# A fitted model's guesses for possibly hypothetical materials

With ML-HSE, we obtain for orthorhombic Si13S3 [Cmcm] a predicted band gap Eg of 0.84 eV. With ML-GGA-PBEsol, we obtain for monoclinic Al2Ba2O5 [C2/c] an incompressibility of 80 GPa. With ML-G0W0 with spin-orbit coupling, we obtain for ScAl4Se7 [R3] a predicted band gap Eg of 2.00 eV. With ML-GGA-PBEsol, we obtain for a (112) slab of tetragonal Zr5Cu2H8 [I4/mmm] a work function Φ of 3.72 eV. With ML-r2SCAN+rVV10, we obtain for tetragonal Na3GeS4 [I-42m] a shear modulus μ of 9.8 GPa. With ML-r²SCAN, we obtain for the (401) surface of La4IrIn2 [C2/m] a NH3 adsorption energy (r2SCAN) of -0.88 eV. Calculations on P-3m1 PtSe2(0001)/I-42d ZnCN2(110) with ML-r2SCAN+rVV10 with HSE06 band edges (remark: this method failed a lab check) yield an electron barrier height of 3.05 eV. Calculations on a (101) slab of tetragonal RuAl2 [I4/mmm] with ML-r²SCAN yield a work function Φ of 4.26 eV. With ML-r2SCAN+rVV10, we obtain for 1L WS2 supported on Tl(10-10) an unrelaxed work of separation W_sep of 0.40 J/m^2. Calculations on the GaAs/InAs1−xPx (x = 0.9375) heterojunction (substrate: InAs0.5P0.5(001)) with ML-HSE06 with spin–orbit coupling (remark: this method failed a lab check) yield a conduction-band offset (InAs0.0625P0.9375 minus GaAs) of 0.15 eV. With ML-r2SCAN+rVV10, we obtain for amorphous Al0.54Y0.24Hf0.22O0.644N0.644 (remark: a learned potential made the glass) a formation energy of -2.46 eV/atom. Calculations on amorphous 85.1SiO2·8.6Na2O·4.6La2O3·1.7B2O3 with ML-r²SCAN (remark: a learned potential made the glass) yield a static dielectric constant of 5.82. Calculations on a Sc dopant on a Ti site in cubic titanium orthosilicate (TiSiO4) [F-43m] (in the growth that favours it most) with ML-r2SCAN with HSE06 band edges (remark: further charges may be stable) yield a formation energy ΔEf with the Fermi level at the center of the bandgap of 0.95 eV. With ML-r²SCAN, we obtain for a (120) slab of orthorhombic SrCdZn2O4 [Pmn2_1] an ionisation energy of 4.82 eV. With ML-r²SCAN, we obtain for the neutral O vacancy in Ruddlesden–Popper Sr4V3O10 (O-rich) a formation energy of 4.10 eV. With ML-r2SCAN with HSE06 band edges, we obtain for the 4H-SiC(000-1)–Mo3P interface (remark: this method failed a lab check) an electron barrier height of 1.38 eV.